Neural-network predictions for known or invented materials

According to ML-r2SCAN, Y3ScGa4Si4 (space group P-6m2, #187) has a formation energy of -0.64 eV/atom. At the ML-r2SCAN level, LaAgTiO4 (space group P4/nmm, #129) shows a formation energy of -2.79 eV/atom. At the ML-r2SCAN level, LaNbIr2Sb2 (space group Pmn21, #31) shows a formation energy of -0.86 eV/atom. At the ML-r²SCAN+rVV10 level, FrPaZnCd2As4 (space group C2/m, #12) shows a formation energy of -0.59 eV/atom. According to ML-r2SCAN, Zr4CN3 (space group C2/m) has a formation energy of -1.75 eV/atom. At the ML-r2SCAN level, Cs3Ba3In6Sb2P3S16 (space group Pnma, #62) shows a formation energy of -1.10 eV/atom. According to ML-r2SCAN, SrCa2Pd9 (space group R-3m, #166) has a formation energy of -0.55 eV/atom. According to ML-r²SCAN+rVV10, Sn3Pb2Cl10 (space group R-3m, #166) has a formation energy of -1.23 eV/atom. According to ML-r²SCAN+rVV10, Ca3HoAs3 (space group P213, #198) has a formation energy of -1.50 eV/atom. According to ML-r²SCAN+rVV10, K4Rb2Bi3H3Cl18 (space group Pnma, #62) has a formation energy of -1.57 eV/atom. At the ML-r²SCAN+rVV10 level, LaP3 (space group Cmcm, #63) shows a formation energy of -0.95 eV/atom. At the ML-r2SCAN level, V7Fe17Ga4Al4 (space group I4/mmm) shows a formation energy of -0.16 eV/atom. At the ML-r²SCAN+rVV10 level, Ag2CuPuBr8 (space group P-1, #2) shows a formation energy of -0.86 eV/atom. At the ML-r²SCAN+rVV10 level, Ag2H2Br3Cl (space group P-3m1, #164) shows a formation energy of -0.37 eV/atom. At the ML-r2SCAN level, Sr3Co4Mn2 (space group Amm2) shows a formation energy of 0.18 eV/atom. At the ML-r2SCAN level, Ta3W2Mo (space group Cmmm) shows a formation energy of -0.13 eV/atom. According to ML-r2SCAN, LaMgAl5 (space group P4/mmm, #123) has a formation energy of -0.17 eV/atom. According to ML-r2SCAN, La5Al2CoO13 (space group P-3m1, #164) has a formation energy of -3.20 eV/atom. According to ML-rev-vdW-DF2, Sc3Te4 (space group I-43m, #217) has a formation energy of -1.18 eV/atom. At the ML-r²SCAN+rVV10 level, CeTa6Po4Se4 (space group R-3, #148) shows a formation energy of -0.57 eV/atom. At the ML-r2SCAN level, NbNiSb (space group Amm2, #38) shows a formation energy of -0.25 eV/atom. At the ML-r2SCAN level, C2H7NO3S (space group P21/c, #14) shows a formation energy of -0.61 eV/atom. According to ML-r²SCANh, Ba2SeBr2 (space group I41/acd, #142) has a formation energy of -2.48 eV/atom. According to ML-r2SCAN, InTi2N2 (space group P4/nmm) has a formation energy of -1.39 eV/atom.